ML-HSE06+SOC gives Hg0.375Cd0.5Mg0.125S0.1875Se0.25Te0.5625/GaSb on GaSb(110) (remark: this method failed a lab check) an Ec(GaSb) - Ec(Hg0.375Cd0.5Mg0.125S0.1875Se0.25Te0.5625) of 0.6 eV. ML-HSE06+SOC gives the Ga0.25In0.75As/MgS0.4375Se0.0625Te0.5 heterojunction on a (110) GaAs substrate (remark: this method failed a lab check) an Ec(MgS0.4375Se0.0625Te0.5) - Ec(In0.75Ga0.25As) of 0.8 eV. ML-HSE06+SOC gives the Ga0.875In0.125As/In0.125Al0.75Ga0.125P0.8125Sb0.1875 heterojunction on a (001) GaAs0.25P0.75 substrate (remark: this method failed a lab check) an Ec(In0.125Al0.75Ga0.125P0.8125Sb0.1875) - Ec(In0.125Ga0.875As) of -0.2 eV. ML-HSE06+SOC gives the CdSe0.625S0.375/Al0.1875In0.8125As heterojunction on a (110) InAs substrate (remark: this method failed a lab check) an Ec(In0.8125Al0.1875As) - Ec(CdS0.375Se0.625) of -0.1 eV. ML-HSE06+SOC gives the Al0.8125In0.1875N/In0.25Al0.125Ga0.625N heterojunction on a (10−10) ZnO substrate (remark: this method failed a lab check) an Ec(In0.25Al0.125Ga0.625N) - Ec(In0.1875Al0.8125N) of -0.7 eV. ML-HSE06+SOC gives GaP0.5625Sb0.4375/In0.75Al0.25As0.0625P0.9375 on AlAs(001) (remark: this method failed a lab check) an Ec(In0.75Al0.25As0.0625P0.9375) - Ec(GaP0.5625Sb0.4375) of -0.2 eV. ML-HSE06+SOC predicts that the GaSb0.875As0.125/Ga0.125In0.875P heterojunction on a (001) InP substrate (remark: this method failed a lab check) has an Ec(In0.875Ga0.125P) - Ec(GaAs0.125Sb0.875) of -0.4 eV. ML-HSE06+SOC gives the Ga0.5In0.5P/Al0.75In0.25As heterojunction on a (001) Si substrate (remark: this method failed a lab check) an Ec(In0.25Al0.75As) - Ec(In0.5Ga0.5P) of -0.1 eV. ML-HSE06+SOC gives the GaSb0.9375As0.0625/Al0.375Ga0.625As0.625P0.375 heterojunction on a (001) AlAs0.6875P0.3125 substrate (remark: this method failed a lab check) an Ec(Al0.375Ga0.625As0.625P0.375) - Ec(GaAs0.0625Sb0.9375) of 0.2 eV. ML-HSE06+SOC gives In0.0625Al0.375Ga0.5625Sb/AlSb on In0.0625Al0.9375Sb(001) (remark: this method failed a lab check) an Ec(AlSb) - Ec(In0.0625Al0.375Ga0.5625Sb) of 0.3 eV. ML-HSE06+SOC gives the Ga0.75In0.25Sb/In0.4375Al0.5625As0.9375Sb0.0625 heterojunction on a (001) GaSb substrate (remark: this method failed a lab check) an Ec(In0.4375Al0.5625As0.9375Sb0.0625) - Ec(In0.25Ga0.75Sb) of -0.2 eV. ML-HSE06+SOC gives the In0.3125Al0.6875As0.0625P0.9375/Al0.625In0.375P heterojunction on a (001) Al0.5625Ga0.4375P substrate (remark: this method failed a lab check) an Ec(In0.375Al0.625P) - Ec(In0.3125Al0.6875As0.0625P0.9375) of 0.0 eV. ML-HSE06+SOC predicts that the Ga0.875In0.125As/Al0.9375In0.0625As heterojunction on a (001) GaAs substrate (remark: this method failed a lab check) has an Ec(In0.0625Al0.9375As) - Ec(In0.125Ga0.875As) of 0.3 eV. ML-HSE06+SOC predicts that the Ga0.875Al0.125As/In0.25Al0.25Ga0.5As0.3125P0.6875 heterojunction on a (001) GaAs substrate (remark: this method failed a lab check) has an Ec(In0.25Al0.25Ga0.5As0.3125P0.6875) - Ec(Al0.125Ga0.875As) of 0.2 eV. ML-HSE06+SOC gives the Ga0.8125Al0.1875Sb/In0.1875Al0.0625Ga0.75As0.5Sb0.5 heterojunction on a (001) GaSb substrate (remark: this method failed a lab check) an Ec(In0.1875Al0.0625Ga0.75As0.5Sb0.5) - Ec(Al0.1875Ga0.8125Sb) of -0.6 eV. ML-HSE06+SOC gives the Ga0.4375Al0.5625Sb/Al0.8125In0.1875Sb heterojunction on a (110) GaSb substrate (remark: this method failed a lab check) an Ec(In0.1875Al0.8125Sb) - Ec(Al0.5625Ga0.4375Sb) of 0.0 eV. ML-HSE06+SOC gives the Zn0.4375Hg0.5625Te/In0.75Al0.1875Ga0.0625As heterojunction on a (001) GaSb substrate (remark: this method failed a lab check) an Ec(In0.75Al0.1875Ga0.0625As) - Ec(Hg0.5625Zn0.4375Te) of -0.4 eV. ML-HSE06+SOC gives the Al0.625In0.375N/In0.125Al0.125Ga0.75N heterojunction on a (10−10) GaN substrate (remark: this method failed a lab check) an Ec(In0.125Al0.125Ga0.75N) - Ec(In0.375Al0.625N) of 0.2 eV. ML-HSE06+SOC gives the Sn0.125Ge0.875/Ga0.0625Al0.9375As heterojunction on a (110) Si0.5Ge0.5 substrate (remark: this method failed a lab check) an Ec(Al0.9375Ga0.0625As) - Ec(Ge0.875Sn0.125) of 0.2 eV. ML-HSE06+SOC predicts that the Ga0.1875In0.8125As/Mg0.125Zn0.875Se heterojunction on a (110) In0.6875Al0.3125P substrate (remark: this method failed a lab check) has an Ec(Zn0.875Mg0.125Se) - Ec(In0.8125Ga0.1875As) of 0.6 eV. ML-HSE06+SOC predicts that the Ga0.3125In0.6875As/gallium arsenide heterojunction on a (001) In0.375Al0.625P substrate (remark: this method failed a lab check) has an Ec(GaAs) - Ec(In0.6875Ga0.3125As) of 0.5 eV. ML-HSE06+SOC gives the In0.1875Ga0.8125As0.0625Sb0.9375/In0.125Al0.875As0.25Sb0.75 heterojunction on a (001) GaSb substrate (remark: this method failed a lab check) an Ec(In0.125Al0.875As0.25Sb0.75) - Ec(In0.1875Ga0.8125As0.0625Sb0.9375) of 0.5 eV. ML-HSE06+SOC gives the gallium antimonide/Ga0.6875Al0.3125Sb heterojunction on a (001) Al0.375Ga0.625Sb substrate (remark: this method failed a lab check) an Ec(Al0.3125Ga0.6875Sb) - Ec(GaSb) of 0.3 eV. ML-HSE06+SOC predicts that the In0.1875Ga0.8125As0.3125Sb0.6875/In0.4375Al0.5625As0.625P0.375 heterojunction on a (001) GaSb substrate (remark: this method failed a lab check) has an Ec(In0.4375Al0.5625As0.625P0.375) - Ec(In0.1875Ga0.8125As0.3125Sb0.6875) of 0.3 eV. ML-HSE06+SOC gives the Al0.8125Ga0.1875As0.125P0.875/gallium phosphide heterojunction on a (001) GaAs substrate (remark: this method failed a lab check) an Ec(GaP) - Ec(Al0.8125Ga0.1875As0.125P0.875) of 0.2 eV. ML-HSE06+SOC gives Hg0.5Cd0.5Se/Al0.6875Ga0.3125As0.5Sb0.5 on InP(001) (remark: this method failed a lab check) an Ec(Al0.6875Ga0.3125As0.5Sb0.5) - Ec(Hg0.5Cd0.5Se) of 1.5 eV. ML-HSE06+SOC gives the gallium nitride/Al0.8125In0.1875N heterojunction on a (10−10) AlN substrate (remark: this method failed a lab check) an Ec(In0.1875Al0.8125N) - Ec(GaN) of 0.2 eV. ML-HSE06+SOC gives the In0.9375Ga0.0625As0.875Sb0.125/Al0.0625Ga0.9375As0.3125Sb0.6875 heterojunction on a (001) AlAs substrate (remark: this method failed a lab check) an Ec(Al0.0625Ga0.9375As0.3125Sb0.6875) - Ec(In0.9375Ga0.0625As0.875Sb0.125) of 0.8 eV. ML-HSE06+SOC gives the Ge0.9375Si0.0625/Cd0.4375Zn0.5625Se heterojunction on a (001) InP substrate (remark: this method failed a lab check) an Ec(Zn0.5625Cd0.4375Se) - Ec(Si0.0625Ge0.9375) of 0.1 eV. ML-HSE06+SOC gives the GaSb0.6875As0.3125/InAs0.0625P0.4375Sb0.5 heterojunction on a (001) In0.875Al0.125As substrate (remark: this method failed a lab check) an Ec(InAs0.0625P0.4375Sb0.5) - Ec(GaAs0.3125Sb0.6875) of -0.1 eV. ML-HSE06+SOC gives GaAs/Al0.375Ga0.625As0.75P0.25 on GaAs(110) (remark: this method failed a lab check) an Ec(Al0.375Ga0.625As0.75P0.25) - Ec(GaAs) of 0.3 eV. ML-HSE06+SOC predicts that the InSb0.0625P0.9375/Zn0.5Hg0.5Se heterojunction on a (001) Zn0.125Cd0.875Se substrate (remark: this method failed a lab check) has an Ec(Hg0.5Zn0.5Se) - Ec(InP0.9375Sb0.0625) of -0.5 eV.